- YBi2NbO7 (Imma): ML-r²SCAN elastic tensor component C13 109 GPa